1. MgRh/Ge(110) interface: ML-DFT (r2SCAN) interface energy per unit area -0.2 J/m^2